Estimated by a model fitted to DFT

surrogate HSE06 run on GeO2 (space group P42/mnm), W interstitial [+2], rutile finished: diffusion barrier = 2.07 eV
surrogate r2SCAN run on Si (space group Fd-3m), Sb interstitial carrying total charge 0, diamond-cubic finished: diffusion barrier = 0.75 eV
estimated r2SCAN run on zinc-blende ZnSe, Au in interstitial configuration in the +1 charge state finished: migration barrier = 0.45 eV
surrogate r2SCAN run on bcc Nb, F_i finished: kinetic barrier to long-range diffusion = 0.77 eV
ML-estimated r2SCAN run on ZrO2, N_int in charge state +1, tetragonal finished: diffusion barrier = 1.3 eV
estimated HSE06 run on AlN (space group P63mc), Hf migration by the vacancy mechanism, wurtzite, on Al's site, paired with a vacancy of Al, charge -2 finished: migration enthalpy = 2.69 eV
estimated r2SCAN run on monoclinic HfO2, N_i with charge -3 finished: diffusion barrier = 2.07 eV
surrogate r2SCAN run on rock-salt MgO, +3 state of Bi on interstitial sites finished: migration barrier = 2.18 eV
surrogate HSE06 run on orthorhombic Si2N2O, Ga interstitial carrying total charge +3 finished: hopping barrier for long-range diffusion = 0.74 eV
surrogate r2SCAN run on CoSi2, vacancy-mediated Ni_Co (V_Co partner), fluorite-type finished: migration barrier = 2.56 eV
ML-predicted r2SCAN run on InGaZnO4 (space group P2/m), He interstitial in charge state +2, ordered crystalline finished: activation energy for migration = 0.9 eV
surrogate r2SCAN run on Ir (space group Fm-3m), vacancy-mediated Re diffusion, fcc, on Ir's site, paired with a vacancy of Ir finished: migration barrier = 2.57 eV
ML-r2SCAN run on BeO, B in interstitial configuration, q = +1, wurtzite finished: hopping barrier for long-range diffusion = 1.11 eV
ML-estimated r2SCAN run on Ga2O3, Ni interstitial, q = 0, β-phase finished: activation energy for migration = 0.31 eV
ML-r2SCAN run on bulk hexagonal BN, Cl_N–V_N pair carrying total charge +3 finished: energy barrier for diffusion (excluding formation) = 5.23 eV
ML-r2SCAN run on ZnTe (space group F-43m), interstitially diffusing S in the 0 charge state, zinc-blende finished: hopping barrier for long-range diffusion = 0.58 eV
estimated r2SCAN run on SiC (space group P63mc), Na migration by the vacancy mechanism, 4H, on Si's site, paired with a vacancy of Si, charge +1 finished: migration energy = 4.61 eV
ML-r2SCAN run on garnet Y3Al5O12, S_O + V_O complex [+2] finished: diffusion barrier = 1.78 eV
ML-predicted r2SCAN run on YOF, Zr in interstitial configuration in charge state +2, rhombohedral finished: migration barrier = 1.84 eV
ML-r2SCAN run on Sc2O3 (space group Ia-3), interstitial Sr diffusion, bixbyite, charge +2 finished: migration enthalpy = 1.91 eV
ML-predicted r2SCAN run on Al2O3, W(i) [+3], θ-phase finished: migration enthalpy = 1.79 eV
surrogate HSE06 run on Y2O3 (space group Ia-3), interstitial S carrying total charge +2, bixbyite finished: migration barrier = 1.69 eV
ML-estimated r2SCAN run on C54 TiSi2, Sn on the Si site paired with a Si vacancy finished: rate-limiting migration barrier = 1.13 eV
surrogate r2SCAN run on LaAlO3 (space group R-3c), migration of interstitial Br, rhombohedral, charge -1 finished: migration energy = 1.12 eV
ML-r2SCAN run on TiO2, interstitial Ge atoms with charge +2, rutile finished: migration barrier = 0.9 eV
surrogate r2SCAN run on SiGe, interstitial Co atom, q = -1, ordered zinc-blende finished: migration energy = 0.55 eV
ML-estimated r2SCAN run on zinc-blende GaAs, +1 state of interstitial Nb atoms finished: kinetic barrier to long-range diffusion = 1.48 eV
surrogate HSE06 run on BAs, interstitial Mn atoms [0], zinc-blende finished: activation energy for migration = 1.74 eV
ML-estimated r2SCAN run on rhombohedral LiTaO3, Pt in interstitial configuration carrying total charge +2 finished: migration barrier = 1.95 eV
ML-HSE06 run on InP, C(In) diffusing via V(In), q = -2, zinc-blende finished: migration barrier = 3.09 eV
ML-predicted r2SCAN run on ZnO, substitutional As on the O sublattice diffusing with a O vacancy with charge +1, wurtzite finished: migration barrier = 2.18 eV
ML-estimated HSE06 run on bixbyite In2O3, Na on the In site paired with a In vacancy in charge state -5 finished: activation energy for migration = 1.91 eV